Note: every value here is a machine-learned estimate of the named method's result; none was calculated or measured. Some random noise has been added.

Question: For interstitial manganese at the interface between V3Pt and Ge(110) (remark: an idealized interface), what is the interfacial segregation energy in ML-estimated r2SCAN? Answer: about -2.67 eV.
With the ML-estimated HSE06 functional, the binding energy of the complex (positive = bound) for neutral pair from neutral constituents for a vacancy of O next to interstitial vanadium in HfSiO4 (I41/amd) works out to 3.0 eV.
We report the ML-estimated r2SCAN dopant segregation energy (best interface site relative to the semiconductor interior, negative if the interface is preferred) for one phosphorus atom in place of a host Si atom at the interface that Si(110) forms with CaSi (CrB type) (remark: an idealized interface) as -1.0 eV.
For Au(111)/rutile-type IrO2(110) with sulfur impurities at 4.2e14 cm⁻² between film and substrate (remark: this method has passed no lab check, and failed one on pairs that react), the ML-estimated r²SCAN+rVV10 separation energy per unit area (after relaxation, impurity kept on the side that minimizes the energy) is about 1.22 J/m².
In this work, the relaxed work of adhesion for the Cu3Au(111)/Co2Si-type Ni2Si(101) junction incorporating a sheet density of 7.4e14 aluminum atoms per cm² (remark: this method has passed no lab check, and failed one on pairs that react) at the ML-estimated r²SCAN+rVV10 level is 3.43 J/m².
In the ML-estimated r2SCAN description of interstitial hydrogen at an interface site in the Bi (arsenic type)/Si(100) stack (remark: an idealized interface), the segregation energy per atom (most stable interface position minus a position inside the semiconductor) is -0.34 eV.
The ML-estimated r2SCAN number for the segregation energy (dopant energy at the best interface site minus that inside the semiconductor) of nitrogen at an interstitial site at the interface between HfN and Si(110) (remark: an idealized interface) is -1.8 eV.
At the ML-estimated HSE06 level, the E<sub>b</sub> for neutral pair from neutral constituents (positive = bound) for a pair made of a Sr substitutional on Hf and interstitial H in monoclinic hafnium oxide (P2<sub>1</sub>/c, No. 14) is 5.3 eV.
For a system consisting of the vacancy-dopant cluster Bi3V in diamond cubic Si (Fd-3m) with the boron interstitial attached (remark: all defects neutral), the ML-estimated HSE06 incremental interstitial binding energy is 3.70 eV.
ML-estimated HSE06 E_b for neutral pair from neutral constituents (isolated defects minus complex) for a defect pair of an In vacancy and Co in an interstitial position in bixbyite indium oxide: 7.8 eV.
Checked the ML-estimated r2SCAN segregation energy (energy change on moving the dopant from inside the semiconductor to its most stable interface site) for substitutional zinc on the Si site placed at the Co (hcp)-on-Si(100) interface (remark: an idealized interface) and got -2.9 eV.
For the Rh(001)/X1 oxyorthosilicate-type La2SiO5(-101) junction incorporating oxygen impurities at 2.8e14 cm⁻² (remark: this method failed a lab check: a work of adhesion's change between two substrates), the work of separation at the ML-estimated r²SCAN+rVV10 level of theory is 1.35 J/m².
